Machine-learning estimates, not calculations

Q: What does ML-predicted r2SCAN give for interstitial H (Hᵢ) diffusion in β-gallia (q = -1)?
A: The migration barrier is 1.05 eV.

Q: What does ML-predicted r2SCAN give for vacancy-assisted diffusion of substitutional P on O sites in tetragonal strontium titanium oxide (q = +1)?
A: The migration barrier is 1.28 eV.

Task: estimate the estimated r2SCAN result for interstitial Fe (Feᵢ) diffusion in aluminum nitride (q = +1).
Answer: migration barrier 1.26 eV

Q: What does estimated r2SCAN give for interstitial B (Bᵢ) diffusion in α-quartz germanium oxide (q = +1)?
A: The migration barrier is 1.28 eV.

Q: What does ML-predicted r2SCAN give for vacancy-assisted diffusion of substitutional vanadium on C sites in rock-salt titanium monocarbide?
A: The migration barrier is 4.59 eV.

Task: estimate the ML-estimated r2SCAN result for Mg migration by the vacancy mechanism in TaC (space group Fm-3m) (rock-salt, on C's site, paired with a vacancy of C).
Answer: migration barrier 4.14 eV

Task: estimate the estimated r2SCAN result for Zr migration by the interstitial mechanism in WS2 (space group P63/mmc) (bulk 2H, charge +2).
Answer: migration barrier 1.53 eV

Q: What does surrogate HSE06 give for interstitial Re (Reᵢ) diffusion in diamond-cubic carbon (q = +1)?
A: The migration barrier is 3.82 eV.

Task: estimate the ML-estimated r2SCAN result for vacancy-assisted diffusion of substitutional Ni on Zn sites in zinc-blende ZnS (q = -3).
Answer: migration barrier 1.24 eV

Task: estimate the estimated r2SCAN result for vacancy-assisted diffusion of substitutional Fe on Hf sites in polar orthorhombic hafnium dioxide (q = -3).
Answer: migration barrier 2.7 eV

Task: estimate the ML-r2SCAN result for vacancy-assisted diffusion of substitutional W on C sites in 4H-silicon carbide (q = -1).
Answer: migration barrier 3.99 eV

Q: What does ML-r2SCAN give for vacancy-assisted diffusion of substitutional Hf on Si sites in silicon (q = +1)?
A: The migration barrier is 2.41 eV.